At the ML-r2SCAN+U+rVV10 level, monoclinic LiScF₄ (lithium scandium tetrafluoride) (space group C2/m) (remark: without LO-TO splitting) shows an ω_max(Γ) of 599 1/cm.

According to ML-r2SCAN, orthorhombic Hf₂O₇Zn₃ (space group Cmc2₁) (remark: without LO-TO splitting) has an ω_max(Γ) of 749 1/cm.

At the ML-r2SCAN level, orthorhombic CoInO₃ (space group Amm2) (remark: without LO-TO splitting) shows an ω_max(Γ) of 682 1/cm.

At the ML-r2SCAN level, monoclinic CGe₄N₂P₂ (space group Cm) (remark: without LO-TO splitting) shows an ω_max(Γ) of 1046 1/cm.

According to ML-r2SCAN, rhombohedral F₃₆KNa₁₁Rh₆ (space group R3) (remark: without LO-TO splitting) has an ω_max(Γ) of 630 1/cm.

According to ML-r2SCAN, monoclinic Ag₃F₇Sn (space group Cm) (remark: without LO-TO splitting) has an ω_max(Γ) of 553 1/cm.

At the ML-r2SCANh level, rhombohedral Ag₇CdO₂₄Ta₇Zr (space group R3) (remark: without LO-TO splitting) shows an ω_max(Γ) of 923 1/cm.

According to ML-r2SCAN+rVV10, K3Rb3Nb2S8 (space group P-3m1) (remark: without LO-TO splitting) has an ω_max(Γ) of 478 1/cm.

At the ML-r2SCAN level, cubic Co₂MgSe₄ (space group Fd3̄m) (remark: without LO-TO splitting) shows an ω_max(Γ) of 324 1/cm.

According to ML-r2SCAN, orthorhombic AsHf₂O₁₄P₃ (space group Pnnm) (remark: without LO-TO splitting) has an ω_max(Γ) of 1281 1/cm.

According to ML-r2SCAN, BaCaMg2Si2 (space group P4mm) (remark: without LO-TO splitting) has an ω_max(Γ) of 304 1/cm.

At the ML-r2SCAN+rVV10 level, Ba3Bi2 (space group P-3m1) (remark: without LO-TO splitting) shows an ω_max(Γ) of 105 1/cm.

At the ML-r2SCAN level, LiAcTeO5 (space group C2/c) (remark: without LO-TO splitting) shows an ω_max(Γ) of 765 1/cm.

According to ML-r2SCAN+U, monoclinic MoO₆Si₂ (space group C2/c) (remark: without LO-TO splitting) has an ω_max(Γ) of 1123 1/cm.

According to ML-r2SCAN+rVV10, Ta6TeSe2 (space group C2/m) (remark: without LO-TO splitting) has an ω_max(Γ) of 238 1/cm.

According to ML-PBE0, monoclinic O₄PoTi (space group P2₁) (remark: without LO-TO splitting) has an ω_max(Γ) of 797 1/cm.